LiGa4Al4 in I4/mmm, no. 139 | ML-r²SCAN | ε2^inter(1.25 eV) 56.0
Ba5AgZn2 in I4/mcm, no. 140 | ML-r²SCAN | ε2^inter(1.25 eV) 24.6
MnAuTe4 in P2/m, no. 10 | ML-r²SCAN | ε2^inter(1.25 eV) 27.1
Zr2Ir2OsRuO14 in C2/m, no. 12 | ML-r2SCAN+rVV10 | ε2^inter(1.25 eV) 13.6
Hf2Mg2CuRu2Rh in I4mm | ML-r²SCAN | ε2^inter(1.25 eV) 32.0
Sc4CoPt5 in P4/mmm, no. 123 | ML-r²SCAN | ε2^inter(1.25 eV) 22.1
NiAuAgAl in P4mm, no. 99 | ML-r²SCAN | ε2^inter(1.25 eV) 21.4
InB3P10Ir3Pd4 in P3m1, no. 156 | ML-r²SCAN | ε2^inter(1.25 eV) 15.7
Ca3HfAl4SnAu2 in P3m1, no. 156 | ML-r²SCAN | ε2^inter(1.25 eV) 24.0
Sr3MnSn3Ge2 in P-62m, no. 189 | ML-r²SCAN | ε2^inter(1.25 eV) 28.4
BaLa2Sn in P4/mmm, no. 123 | ML-r²SCAN | ε2^inter(1.25 eV) 24.6
In2TiGe in Fm-3m, no. 225 | ML-r²SCAN | ε2^inter(1.25 eV) 39.9
Ca4La17Zn6Ag2Au3 in R3m, no. 160 | ML-r²SCAN | ε2^inter(1.25 eV) 35.1
Ba3Sr3Fe3Si2P4Ru3 in P-62m, no. 189 | ML-r²SCAN | ε2^inter(1.25 eV) 17.1
Mg8Ga3Ag2 in Cmmm, no. 65 | ML-r²SCAN | ε2^inter(1.25 eV) 34.7
Ba3Cu4Ag2 in C2/m | ML-r²SCAN | ε2^inter(1.25 eV) 19.4
Sc5PdCS3 in P-3 | ML-r²SCAN | ε2^inter(1.25 eV) 12.6
TaNb2Ni6Au3 in P4/mmm, no. 123 | ML-r²SCAN | ε2^inter(1.25 eV) 36.1
Y3Pd7Al2 in R-3m, no. 166 | ML-r²SCAN | ε2^inter(1.25 eV) 28.5
Sc3Mn9CoCu2Mo in Cm, no. 8 | ML-r²SCAN | ε2^inter(1.25 eV) 36.7
Mo2Pd3Co in Pmm2, no. 25 | ML-r²SCAN | ε2^inter(1.25 eV) 45.7
WMnFeB4 in Imm2, no. 44 | ML-r²SCAN | ε2^inter(1.25 eV) 33.3
CeSnOTe2 in P4/nmm, no. 129 | ML-r²SCAN | ε2^inter(1.25 eV) 8.3
Hf2NbSn in P4/mmm, no. 123 | ML-r²SCAN | ε2^inter(1.25 eV) 25.9